ML-DD-r²SCANH with spin-orbit coupling gives AgK$_{3}$O (Pm$\bar{3}$m) a bandgap difference (lowest direct − fundamental, DD-r2SCANH) of 0.020 eV.